# Output of a DFT surrogate

Si3Ni3Te2 [Pmmn] by ML-r²SCAN -> atomic volume 17.9 Å^3/atom
ScSi4TeO12 [C2/m, No. 12] by ML-r²SCAN -> elastic constant C12 48 GPa
Y2InGaSnPdPt2 [P-6m2, No. 187] by ML-r²SCAN -> CIELAB lightness 73.0
MgHgCd2S4 [I-42m, No. 121], Y_{Hg} by ML-DD-RSH-CAM (remark: further charges may be stable) -> donor ionization energy (+1/0) 0.10 eV
Hf4C3N [I4/mmm, No. 139] by ML-r²SCAN -> R(450 nm) 35.3 %
InGaNiSe4 [P42/mcm, No. 132], (100) face by ML-r²SCAN -> estimated band gap energy at the crystal face 0.39 eV
Zr5Mo2 [C2/m, No. 12] by ML-r²SCAN -> elastic constant C13 85 GPa
K3LiAg2As2 [Pm, No. 6] by ML-r²SCAN+rVV10 -> m*_DOS,h 2.47 m₀
CaTiN2 [P4/nmm, No. 129] by ML-r²SCAN -> D_calc 3.64 g/cm³
CaScNi2Ge4 [Amm2, No. 38] by ML-r²SCAN -> width of the hyperbolic region 0.000 eV
Fe3In3Ru2 [Pmmn, No. 59] by ML-r²SCAN -> D_calc 9.2 g/cm³
Pt2NiTeO6 [P-1, No. 2] by ML-r²SCAN+U -> minimum lattice thermal conductivity 1.07 W/(m K)
Sr8Sb5Cl [I-4, No. 82] by ML-r²SCAN+rVV10 -> estimated Eg (with SOC) 1.22 eV
YZn on top of Si(110) by ML-r²SCAN with HSE06 band edges (remark: this method failed a lab check) -> Schottky barrier Φp 0.77 eV
HfThMg2Se6 [P-4, No. 81], at 300 K by ML-r²SCAN+rVV10 -> lattice thermal diffusivity 0.86 mm²/s
Ti5Co4In [P4/mmm] by ML-r²SCAN -> product of resistivity and mean free path 18.6 ×10⁻¹⁶ Ω m²